Estimated by a model fitted to DFT

Calculations on Ru_{Ge}-In_{Si} in zinc-blende Si0.5Ge0.5 (space group #216) (modeled as an ordered alloy) with surrogate HSE06 (remark: shallow levels aren't counted) yield a charge-state transition level (1+/0) referenced to the VBM of 0.7 eV. Calculations on F_{i}-Mg_{C} in diamond (C) with estimated HSE06 (remark: shallow levels aren't counted) yield a charge-state transition level (1+/0) referenced to the VBM of 0.22 eV. Calculations on V_{B}-Sc_{B} in c-BN with estimated HSE06 (remark: shallow levels aren't counted) yield a charge-state transition level (2-/3-) referenced to the VBM of 3.74 eV. With ML-estimated HSE06, we obtain for Li_{i}-V_{C} in beta-CSi (remark: shallow levels aren't counted) a charge-state transition level (1+/0) referenced to the VBM of 1.93 eV. Calculations on V_{Zr}-C_{O} in zircon (O4SiZr) with surrogate HSE06 (remark: shallow levels aren't counted) yield a charge-state transition level (2+/0) referenced to the VBM of 2.86 eV. Calculations on La_{Zr}-B_{Hf} in ordered Hf0.5Zr0.5O2 (space group #7) (modeled as an ordered alloy) with ML-estimated HSE06 (remark: shallow levels aren't counted) yield a charge-state transition level (2-/4-) referenced to the VBM of 5.49 eV. With surrogate HSE06, we obtain for Sn on Ca's site next to interstitial F in CaF2 (space group Fm-3m) (remark: shallow levels aren't counted) a charge-state transition level (1-/3-) referenced to the VBM of 8.82 eV. With surrogate HSE06, we obtain for N_{i}-Ti_{Si} in diamond cubic Si (remark: shallow levels aren't counted) a charge-state transition level (1+/0) referenced to the VBM of 0.54 eV. Calculations on Ni_{i}-Li_{i} in baddeleyite-type HfO2 with ML-predicted HSE06 (remark: shallow levels aren't counted) yield a charge-state transition level (4+/3+) referenced to the VBM of 0.76 eV. Calculations on Fe_{i}-N_{O} in MgO (space group #225) with estimated HSE06 (remark: shallow levels aren't counted) yield a charge-state transition level (0/1-) referenced to the VBM of 5.56 eV. Calculations on Y_{Zr}-Fe_{Zr} in m-O2Zr with surrogate HSE06 (remark: shallow levels aren't counted) yield a charge-state transition level (2+/1+) referenced to the VBM of 0.17 eV. With surrogate HSE06, we obtain for Zn_{Si}-N_{O} in quartz (O2Si) (space group #154) (remark: shallow levels aren't counted) a charge-state transition level (2+/1+) referenced to the VBM of 1.12 eV. With ML-predicted HSE06, we obtain for Ga_{O}-Fe_{Al} in alpha-Al2O3 (space group #167) (remark: shallow levels aren't counted) a charge-state transition level (1-/2-) referenced to the VBM of 5.29 eV. Calculations on Al on B's site next to F on As's site in cubic BAs (space group F-43m) with estimated HSE06 (remark: shallow levels aren't counted) yield a charge-state transition level (0/1-) referenced to the VBM of 1.36 eV. With ML-estimated HSE06, we obtain for V_{La}-Cu_{La} in hexagonal La2O3 (remark: shallow levels aren't counted) a charge-state transition level (0/1-) referenced to the VBM of 1.06 eV. With ML-predicted HSE06, we obtain for C_{i}-Al_{Ge} in rutile GeO2 (remark: shallow levels aren't counted) a charge-state transition level (3+/1+) referenced to the VBM of 1.9 eV.